Estimated by a model fitted to DFT

Crystal; Functional; Remark; Work of separation [J m⁻²]
hexagonal NbN(10-10)/BiInO3(010) interface; surrogate r2SCAN+rVV10; this method failed a lab check: work of separation; 1.29
Im-3m Nb(110) on I4/mcm Mo2B(101); surrogate r2SCAN+rVV10; -; 5.14
P21/c NdSe2(100) on Fm-3m GeTe(100); surrogate r2SCAN+rVV10; -; 0.78
Zr2Se(010)/Mg(0001) interface; surrogate r2SCAN+rVV10; -; 1.61
Cmcm VB(010) on Pm-3n Nb3Sn(110); surrogate r2SCAN+rVV10; -; 5.22
Pm-3n Nb3Pt(111) on Fm-3m Rh(111); surrogate r2SCAN+rVV10; -; 5.02
ZrSi(010)/BiInO3(110) interface; surrogate r2SCAN+rVV10; this method failed a lab check: work of separation; 1.16
TiAl3(001)/HgF2(110) interface; surrogate r2SCAN+rVV10; this method failed a lab check: work of separation; 3.9